These calculated values have been blurred a little, so none is exact.

Note that the approximate r2SCAN+rVV10 with HSE06 band edges valence band offset Ev(bottom layer) − Ev(top layer) for a WTe2/MoSi2N4 van der Waals heterostructure (remark: this method failed a lab check: barrier for holes) is about -1.63 eV.
The approximate r2SCAN meta-GGA result for the lowest energy found at a separation of 4.87 Å relative to the nearest-neighbor pair (charge state +1) of Lu on Hf's site next to a vacancy of O in monoclinic HfO2 (P21/c) is 0.5 eV.
For the S_Si point defect in layer 1 of Si0.5Ge0.5/a-Ti0.50(Si,Ge)0.50 interface sample 2 (site 1, coordination environment: 3 Ti, 2 Ge, 1 Si), the segregation energy E_seg from the bulk expected from approximate r2SCAN (VASP, relaxed) is -2.69 eV.
In approximate r2SCAN meta-GGA, the highest transition-state energy among solute hops associated with vacancy-assisted diffusion of substitutional O on Si sites in Si (neutral, unpaired electrons: 2) (remark: If the spin changes on the way, to 0 unpaired electrons, the barrier in r2SCAN could be as low as 1.97 eV; If the spin changes on the way, to 0 unpaired electrons, the barrier in HSE06 could be as low as 2.16 eV; In r2SCAN, in the smaller cell, this record's own spin lies at only 1.89 eV at the highest saddle of the path with 0 unpaired electrons) is 1.88 eV.
With exchange and correlation described by approximate HSE06 hybrid DFT, the pair binding energy (> 0 is attractive) for neutral defects for Li on Zn's site next to W on In's site in InGaZnO4 (P2/m, an ordered alloy) is about 3.35 eV.
